Surrogate-model predictions for known or invented materials

- rubidium hexabromopalladate (Rb$_2$PdBr$_6$) (Fm$\bar{3}$m), (331)-oriented surface, from the bulk band edges: ML-hybrid DFT (HSE06) ionization potential 7.22 eV
- SrSeO4 (Pnma), (201) surface, from the bulk band edges: ML-hybrid DFT (HSE06) ionization potential 9.04 eV
- Ba$_2$CeNpO$_6$(331) slab (Fm$\bar{3}$m), from the bulk band edges: ML-r2SCAN+U ionization potential 3.09 eV
- TlHf$_9$TaO$_{21}$(01$\bar{1}$) slab (P$\bar{1}$), from the bulk band edges: ML-hybrid DFT (HSE06) ionization potential 6.78 eV
- KPrMgCdS$_4$(0001) slab (P3m1), from the bulk band edges: ML-hybrid DFT (HSE06) (remark: 4f levels left out) ionization potential 3.30 eV
- K3FeS3 (P-1), (001) surface, from the bulk band edges: ML-hybrid DFT (HSE06) ionization potential 4.23 eV
- LiMg$_2$AlO$_4$(211) slab (Pmc2$_1$), from the bulk band edges: ML-DFT (r2SCAN) ionization potential 6.21 eV
- UEr$_2$O$_6$(211) slab (P4$_2$/mnm), from the bulk band edges: ML-r2SCAN+U (remark: 4f levels left out) ionization potential 6.54 eV
- ZrO2 (P42/nmc), (001) surface, from the bulk band edges: ML-DFT (r2SCAN) ionization potential 8.28 eV
- BaLa$_6$O$_4$(PO$_4$)$_4$($\bar{1}$12) slab (P$\bar{1}$), from the bulk band edges: ML-DFT (r2SCAN) ionization potential 6.42 eV
- dicalcium silicate (Ca$_2$SiO$_4$) (Imma), (121)-oriented surface, from the bulk band edges: ML-hybrid DFT (HSE06) ionization potential 6.21 eV
- Rb5SbO4F2 (Amm2), (001) surface, from the bulk band edges: ML-DFT (r2SCAN) ionization potential 3.74 eV
- yttrium arsenate (YAsO$_4$) (Cmcm), (011)-oriented surface, from the bulk band edges: ML-DFT (r2SCAN) ionization potential 8.06 eV
- titanyl nitrate (TiO(NO$_3$)$_2$) (P3$_1$), (0001)-oriented surface, from the bulk band edges: ML-r2SCAN+U ionization potential 8.78 eV
- CsRbNa2TiO4 (Ima2), (100) surface, from the bulk band edges: ML-r2SCAN+rVV10 ionization potential 3.64 eV
- Sr$_2$As$_2$S$_6$(001) slab (P2$_1$/c), from the bulk band edges: ML-hybrid DFT (HSE06) ionization potential 6.21 eV
- TmSbO4 (I41/amd), (110) surface, from the bulk band edges: ML-hybrid DFT (HSE06) (remark: 4f levels left out) ionization potential 8.97 eV
- SrBeO$_2$(102) slab (I$\bar{4}$2d), from the bulk band edges: ML-DFT (r2SCAN) ionization potential 4.60 eV
- SrNiF$_6$(01$\bar{1}$2) slab (R$\bar{3}$m), from the bulk band edges: ML-r2SCAN+U ionization potential 9.72 eV
- BaTb2P2H14 (P21), (001) surface, from the bulk band edges: ML-hybrid DFT (HSE06) (remark: 4f levels left out) ionization potential 5.63 eV
- MgCdZn2Se4 (I-42m), (114) surface, from the bulk band edges: ML-hybrid DFT (HSE06) ionization potential 6.44 eV
- Rb$_8$Co$_3$O$_8$(100) slab (I$\bar{4}$), from the bulk band edges: ML-DFT (r2SCAN) ionization potential 2.47 eV
- silica (SiO$_2$) (P3$_1$21), (10$\bar{1}$0)-oriented surface, from the bulk band edges: ML-DFT (r2SCAN) ionization potential 9.57 eV
- zinc germanium arsenide (ZnGeAs$_2$) (I$\bar{4}$2d), (101)-oriented surface, from the bulk band edges: ML-hybrid DFT (HSE06) ionization potential 4.76 eV